compound & space group & theory & low-frequency dielectric constant \\
\hline
cubic francium palladium fluoride (Fr$_{2}$PdF$_{6}$) & Fm$\bar{3}$m & ML-r2SCAN & 4.7 \\